Surrogate-model predictions

[ML-HSE06] zinc-blende silicon carbide, N_C–Pt_C center: E_bind (positive if bound) for N_C^{•} + Pt_C′ -> (N_C–Pt_C)^{×} = 0.72 eV